Approximate values from a learned model for materials that may not exist (not calculations).

- K4Cu6O5 [P-62c]: ML-r2SCAN+U shifted to the HSE06 gap lowest photon energy with direct absorption coefficient α_dir ≥ 1 μm⁻¹ 2.85 eV
- Ra2GaO3I [P4/nmm, #129]: ML-r2SCAN+rVV10 shifted to the HSE06 gap lowest photon energy with direct absorption coefficient α_dir ≥ 1 μm⁻¹ 3.00 eV
- Ca24Mg7SnTe4O28 [Fmmm]: ML-r2SCAN shifted to the HSE06 gap + spin-orbit coupling lowest photon energy with direct absorption coefficient α_dir ≥ 1 μm⁻¹ 2.61 eV
- RaMg2V2O8 [I41/acd, #142]: ML-r2SCAN shifted to the HSE06 gap lowest photon energy with direct absorption coefficient α_dir ≥ 1 μm⁻¹ 5.13 eV
- Tl2MnF5 [C2/c]: ML-r2SCAN+U shifted to the HSE06 gap lowest photon energy with direct absorption coefficient α_dir ≥ 1 μm⁻¹ 3.86 eV
- MnAlZrO5 [Cmc21]: ML-r2SCAN+U shifted to the HSE06 gap lowest photon energy with direct absorption coefficient α_dir ≥ 1 μm⁻¹ 3.35 eV
- RbBeVB2SeO10 [P1, #1]: ML-r2SCAN shifted to the HSE06 gap lowest photon energy with direct absorption coefficient α_dir ≥ 1 μm⁻¹ 4.58 eV
- ClPtRhF6 [P42nm]: ML-r2SCAN shifted to the HSE06 gap lowest photon energy with direct absorption coefficient α_dir ≥ 1 μm⁻¹ 2.82 eV
- Cs3Mg2CdF9 [P21]: ML-r2SCAN+U shifted to the HSE06 gap lowest photon energy with direct absorption coefficient α_dir ≥ 1 μm⁻¹ 7.73 eV
- NaAl(HPO3)2 [I-42d, #122]: ML-r2SCAN+U shifted to the HSE06 gap lowest photon energy with direct absorption coefficient α_dir ≥ 1 μm⁻¹ 8.18 eV
- Na9AlV2F18 [Fdd2, #43]: ML-r2SCAN+U shifted to the HSE06 gap lowest photon energy with direct absorption coefficient α_dir ≥ 1 μm⁻¹ 6.86 eV
- BiOF [Cmc21, #36]: ML-r2SCAN+rVV10 shifted to the HSE06 gap lowest photon energy with direct absorption coefficient α_dir ≥ 1 μm⁻¹ 4.72 eV
- RbP [P21/c, #14]: ML-r2SCAN shifted to the HSE06 gap lowest photon energy with direct absorption coefficient α_dir ≥ 1 μm⁻¹ 1.79 eV
- Tm3YS6 [R-3, #148]: ML-r2SCAN+rVV10 shifted to the HSE06 gap lowest photon energy with direct absorption coefficient α_dir ≥ 1 μm⁻¹ 3.79 eV
- FrNaThF6 [P-3, #147]: ML-r2SCAN shifted to the HSE06 gap lowest photon energy with direct absorption coefficient α_dir ≥ 1 μm⁻¹ 8.96 eV
- Lu2FeSe4 [Fd-3m]: ML-r2SCAN shifted to the HSE06 gap lowest photon energy with direct absorption coefficient α_dir ≥ 1 μm⁻¹ 2.35 eV
- BeBr2 [Ibam, #72]: ML-r2SCAN+rVV10 shifted to the HSE06 gap lowest photon energy with direct absorption coefficient α_dir ≥ 1 μm⁻¹ 6.86 eV
- Na4CePu3S8 [R-3m, #166]: ML-r2SCAN shifted to the HSE06 gap lowest photon energy with direct absorption coefficient α_dir ≥ 1 μm⁻¹ 2.49 eV
- YAgZnF6 [P-31c, #163]: ML-r2SCAN shifted to the HSE06 gap lowest photon energy with direct absorption coefficient α_dir ≥ 1 μm⁻¹ 5.47 eV
- As2P [Cm, #8]: ML-r2SCAN shifted to the HSE06 gap + spin-orbit coupling lowest photon energy with direct absorption coefficient α_dir ≥ 1 μm⁻¹ 1.41 eV
- Y4NiS7 [Cm, #8]: ML-r2SCAN shifted to the HSE06 gap lowest photon energy with direct absorption coefficient α_dir ≥ 1 μm⁻¹ 1.79 eV
- RbCd3V3O11 [P21/c, #14]: ML-r2SCAN shifted to the HSE06 gap + spin-orbit coupling lowest photon energy with direct absorption coefficient α_dir ≥ 1 μm⁻¹ 4.39 eV
- PtPdGeO6 [P42nm]: ML-r2SCAN shifted to the HSE06 gap lowest photon energy with direct absorption coefficient α_dir ≥ 1 μm⁻¹ 1.99 eV
- C10H15PO3 [P21, #4]: ML-r2SCAN+rVV10 shifted to the HSE06 gap lowest photon energy with direct absorption coefficient α_dir ≥ 1 μm⁻¹ 5.26 eV